Within ML-r2SCAN with HSE06 band edges, an yttrium monovacancy (VY) in FOY in R$\bar{3}$m (Δμ at the growth limit of lowest defect ΔH$_{f}$) (remark: further charges may be stable) is found to have a formation energy (E$_{F}$ = E$_{g}$/2) of 2.05 eV.

Chromium replacing yttrium (CrY) in F$_{3}$Y in P$\bar{3}$c1 was studied in an ML model of the study of a defect (r2SCAN, against HSE06's band edges) (remark: further charges may be stable), where its E$_{form}$ (mid-gap Fermi level, growth conditions favoring the defect) equals 0.70 eV.

Within an ML model of the study of a defect (r2SCAN+rVV10, against HSE06's band edges, with one trapped carrier's self-interaction removed), interstitial Co in PbSnI6 in P-3m1 (remark: further charges may be stable) is found to have an E$_{form}$ (mid-gap Fermi level, growth conditions favoring the defect) of 0.99 eV.

Within ML-r2SCAN with HSE06 band edges, Ni on Sn's site in NiSnO3 in R-3 (in the growth that favours it most) (remark: further charges may be stable) is found to have a formation energy (E$_{F}$ = E$_{g}$/2) of 1.35 eV.

Within ML-r2SCAN with HSE06 band edges, the oxygen self-interstitial (O$_{\mathrm{i}}$) in O$_{4}$SmV in P2$_{1}$/c (Δμ at the growth limit of lowest defect ΔH$_{f}$) (remark: further charges may be stable) is found to have a formation energy (E$_{F}$ = E$_{g}$/2) of 2.37 eV.

The tellurium self-interstitial (Te$_{\mathrm{i}}$) in CaLa$_{2}$O$_{2}$SiTe$_{4}$ in C2/c (Δμ at the growth limit of lowest defect ΔH$_{f}$) was studied in ML-r2SCAN with HSE06 band edges (remark: further charges may be stable), where its formation energy (E$_{F}$ = E$_{g}$/2) equals 1.84 eV.

Interstitial H in MgGa2O4 in Imma was studied in an ML model of the study of a defect (r2SCAN, against HSE06's band edges) (remark: further charges may be stable), where its E$_{form}$ (mid-gap Fermi level, growth conditions favoring the defect) equals 0.53 eV.

Within ML-r2SCAN with HSE06 band edges, copper replacing strontium (CuSr) in Ba$_{2}$O$_{3}$Sr in Immm (Δμ at the growth limit of lowest defect ΔH$_{f}$) (remark: further charges may be stable) is found to have a formation energy (E$_{F}$ = E$_{g}$/2) of 1.28 eV.

Within an ML model of the study of a defect (r2SCAN+rVV10, against HSE06's band edges), hydrogen in an interstitial position (H$_{\mathrm{i}}$) in N$_{4}$Si$_{2}$W in P6$_{3}$/mmc (remark: further charges may be stable) is found to have an E$_{form}$ (mid-gap Fermi level, growth conditions favoring the defect) of 2.22 eV.

Within an ML model of the study of a defect (r2SCAN, against HSE06's band edges, with one trapped carrier's self-interaction removed), interstitial H in HfB2O5 in P21/c (remark: further charges may be stable) is found to have an E$_{form}$ (mid-gap Fermi level, growth conditions favoring the defect) of 1.48 eV.

Within ML-r2SCAN with HSE06 band edges, a fluorine monovacancy (VF) in B$_{2}$BaF$_{8}$ in Fddd (Δμ at the growth limit of lowest defect ΔH$_{f}$) (remark: further charges may be stable) is found to have a formation energy (E$_{F}$ = E$_{g}$/2) of 0.15 eV.

Within ML-r2SCAN with HSE06 band edges, interstitial Be in BaSr2GaO4F in I4/mcm (in the growth that favours it most) (remark: further charges may be stable) is found to have a formation energy (E$_{F}$ = E$_{g}$/2) of 2.13 eV.